The room-temperature ML-estimated thermal conductivity κ of Ce<sub>3</sub>NbSe<sub>2</sub>O<sub>4</sub>F<sub>2</sub> is 1.53 W/(m K).